Neural-network predictions for known or invented materials.

Formula  Symmetry  Theory  Estimated band gap [eV]
Ni4Zn4La4Ge3  I-4m2, #119  ML-HSE06 hybrid DFT  0.00
Mn2Nb2MgO8  C2, #5  ML-HSE06 hybrid DFT  3.74
Ti4Ba3O12  R-3m, #166  ML-HSE06 with spin-orbit coupling  1.23
NbGaMnO6  P4_2nm, #102  ML-HSE06 hybrid DFT  2.49
Sr6SnNb4O18  R-3m  ML-GW (G₀W₀@r²SCAN)  5.15
NaTl3Te2  C2/m  ML-HSE06 hybrid DFT  0.88
Sc2Mo3O12  Ia-3d  ML-HSE06 hybrid DFT  5.03
Na2SbS4  P4/nnc, #126  ML-HSE06 hybrid DFT  2.39